Machine-learning estimates for possibly hypothetical materials (not simulated directly):

| Crystal | Functional | Remark | Density [g/cm³] |
|---|---|---|---|
| amorphous Ga68Hf18Si7B7 (at.%) | ML-r2SCAN | a learned potential made the glass | 8.09 |
| amorphous Se70B30 oxynitride with 26% N | ML-r2SCAN+rVV10 | a learned potential made the glass | 3.82 |
| amorphous Al78Zr12Ta10 (at.%) | ML-r2SCAN | a learned potential made the glass | 5.09 |
| amorphous ZrO2–Al2O3–HfO2 (50.3 mol% ZrO2, 19.8 mol% Al2O3, 29.9 mol% HfO2) | ML-r2SCAN+rVV10 | a learned potential made the glass | 5.99 |
| amorphous Ti68Cu32 (at.%) | ML-r2SCAN | a learned potential made the glass | 5.69 |
| amorphous In2O3–Y2O3 (55 mol% In2O3, 45 mol% Y2O3) | ML-r2SCAN+rVV10 | a learned potential made the glass | 6.07 |
| amorphous S53Si47 oxide | ML-r2SCAN+rVV10 | a learned potential made the glass | 2.58 |
| amorphous ZnO–Lu2O3–TiO2 (74.3 mol% ZnO, 14.3 mol% Lu2O3, 11.4 mol% TiO2) | ML-r2SCAN+rVV10 | a learned potential made the glass | 6.63 |
| amorphous SnO2–ZrO2 (75 mol% SnO2, 25 mol% ZrO2) | ML-r2SCAN+rVV10 | a learned potential made the glass | 6.26 |
| amorphous Zr48Mo37B5N10 (at.%) | ML-r2SCAN | a learned potential made the glass | 7.57 |
| amorphous In2O3–SnO2–P2O5 (44.2 mol% In2O3, 45 mol% SnO2, 10.9 mol% P2O5) | ML-r2SCAN+rVV10 | a learned potential made the glass | 6.18 |
| amorphous Si69P31 oxynitride with 55% N | ML-r2SCAN+rVV10 | a learned potential made the glass | 2.83 |
| amorphous Ta2O5–WO3 (39.9 mol% Ta2O5, 60.1 mol% WO3) | ML-r2SCAN+rVV10 | a learned potential made the glass | 6.37 |
| amorphous Si0.79Ca0.21O0.95N0.56 | ML-r2SCAN+rVV10 | a learned potential made the glass | 2.74 |
| amorphous Ti0.78Ta0.22O0.84N0.84 | ML-r2SCAN+rVV10 | a learned potential made the glass | 5.49 |
| amorphous Ge31Te12S57 (at.%) | ML-r2SCAN+rVV10 | a learned potential made the glass | 3.16 |
| amorphous La48Ga31Nb21 oxide | ML-r2SCAN+rVV10 | a learned potential made the glass | 5.65 |
| amorphous Sn13Ge48Si17S22 (at.%) | ML-r2SCAN+rVV10 | a learned potential made the glass | 4.45 |
| amorphous Te23Cl77 (at.%) | ML-r2SCAN+rVV10 | a learned potential made the glass | 3.63 |
| amorphous Zn57Ge38S5 oxide | ML-r2SCAN+rVV10 | a learned potential made the glass | 4.88 |
| amorphous SiO2–ZnO–MgO (85 mol% SiO2, 9 mol% ZnO, 6 mol% MgO) | ML-r2SCAN+rVV10 | a learned potential made the glass | 2.43 |
| amorphous Al8Ge23Sb31Te38 (at.%) | ML-r2SCAN+rVV10 | a learned potential made the glass | 5.56 |
| amorphous TiO2–GeO2–Nb2O5 (76.7 mol% TiO2, 19.7 mol% GeO2, 3.6 mol% Nb2O5) | ML-r2SCAN+rVV10 | a learned potential made the glass | 4.01 |
| amorphous ZnO–P2O5–B2O3 (72.6 mol% ZnO, 21 mol% P2O5, 6.4 mol% B2O3) | ML-r2SCAN+rVV10 | a learned potential made the glass | 3.95 |